Crystal, Method, Valence offset (film less substrate) [eV]
PdSe₂ (001) [Pbca] grown on Si₃Ge (112) [P4̄m2] [diamond structure (110)], ML-r2SCAN+rVV10 with HSE06 band edges, 0.26
F-43m GaP(110) on Fm-3m CeO2(111), ML-r2SCAN+rVV10 with HSE06 band edges, 2.23